A fitted model's guesses for materials that may not exist (not simulated directly)

With ML-r²SCANh, we obtain for NdLuScAl5O12 in R-3m an electronic permittivity of 3.5.
With ML-HSE06, we obtain for Lu7YTa8O32 in C2 an electronic permittivity of 4.1.
With ML-r2SCAN, we obtain for Hf(TeO3)2 in P2_1/c an electronic permittivity by r2SCAN of 3.8.
With ML-r²SCAN and r²SCAN+rVV10, we obtain for LiAlSeS in P-1 an electronic permittivity of 4.1.
With ML-r2SCAN, we obtain for K2TbYTe4 in Pmn21 an electronic permittivity by r2SCAN of 5.7.
Calculations on CaY4Ga6O16 in C2/m with ML-r2SCAN yield an electronic permittivity by r2SCAN of 3.6.
With ML-r²SCAN and r²SCAN+rVV10, we obtain for barium yttrium oxide (BaY2O4) in Pnma an electronic permittivity of 4.0.
Calculations on Ba2Y2ZnW2O12 in R-3m with ML-HSE06 yield an electronic permittivity of 4.2.
Calculations on KScPdO3 in C2/m with ML-HSE06 yield an electronic permittivity of 4.3.
Calculations on MnTe2O6 in C2/m with ML-r²SCAN+U and HSE06 yield an electronic permittivity of 4.4.
Calculations on TlIn(SeO4)2 in C2/m with ML-HSE06 yield an electronic permittivity of 3.0.
With ML-r²SCAN and r²SCAN+rVV10, we obtain for ZnIn2S4 in P-42m an electronic permittivity of 5.6.
With ML-HSE06, we obtain for Ba2BiFeO6 in P2_1/c an electronic permittivity of 5.6.
With ML-HSE06, on the structure from r²SCAN, we obtain for Y3CoS3O15 in Cmc2_1 an electronic permittivity of 2.9.
Calculations on CsCu2NbTe4 in Ama2 with ML-HSE06 yield an electronic permittivity of 6.6.
Calculations on Cd4Se3S in P-43m with ML-r²SCANh yield an electronic permittivity of 5.9.
Calculations on SrSiO2(CN2) in Cm with ML-PBE0 yield an electronic permittivity of 2.7.
Calculations on RuTeSe in P63mc with ML-r2SCAN yield an electronic permittivity by r2SCAN of 18.
With ML-r²SCAN and r²SCAN+rVV10, we obtain for BiAsTeSe2 in R3m an electronic permittivity of 25.
With ML-r2SCAN, we obtain for CaC2O4·3H2O in P-1 an electronic permittivity by r2SCAN of 2.3.
With ML-HSE06, on the structure from r²SCAN+U, we obtain for Sr6Co3ScO12 in P1 an electronic permittivity of 4.3.
Calculations on SrCuF4 in Cmc2_1 with ML-r²SCAN and HSE06 yield an electronic permittivity of 2.3.
With ML-HSE06, we obtain for Ba3BiPSe7 in Pnma an electronic permittivity of 6.3.
Calculations on Sr4GeHfB4O14 in P-4 with ML-r2SCAN yield an electronic permittivity of 3.2.